Surrogate-model predictions

When CuInSe2(110) with a HoAuSn(110) overlayer is calculated with estimated r²SCAN+rVV10, the work of separation is 1.4 J/m². When V3Ge(111) with a Bi4Se3(0001) overlayer is calculated with estimated r²SCAN+rVV10, the work of separation is 2.88 J/m². When SnO(001) with a ferroelectric orthorhombic ZrO2(100) overlayer is calculated with estimated r²SCAN+rVV10, the work of separation is 0.34 J/m². We ran estimated r²SCAN+rVV10 on Pm-3m TmIn3(110) on P63/mmc Ti3SiC2(10-12) and found that its work of separation is 2.4 J/m². When Mg(0001) with a TiRu(111) overlayer is calculated with estimated r²SCAN+rVV10, the work of separation is 2.95 J/m². We ran estimated r²SCAN+rVV10 on P4mm BaTiO3(110) on Cmcm TlI(111) and found that its work of separation is 0.47 J/m². We ran estimated r²SCAN+rVV10 on Pb(111) on FeSi-type CoSi(001) (remark: this method has passed no lab check, and failed one on pairs that react) and found that its work of separation is 1.62 J/m². We ran estimated r²SCAN+rVV10 on I-4 ZnAl2Se4(001) on P21/c Ca3WO6(001) and found that its work of separation is 1.56 J/m². We ran estimated r²SCAN+rVV10 on Im-3m Li(100) on Fm-3m BaS(100) (remark: this method failed a lab check: work of separation) and found that its work of separation is 0.55 J/m². When P-6m2 NbN(10-10) on Fm-3m Yb(111) is calculated with estimated r²SCAN+rVV10, the work of separation is 2.51 J/m². When Sb(0001) with a VTc(110) overlayer is calculated with estimated r²SCAN+rVV10, the work of separation is 1.91 J/m². We ran estimated r²SCAN+rVV10 on B6P(0001) with a Be2C(111) overlayer and found that its work of separation is 1.88 J/m².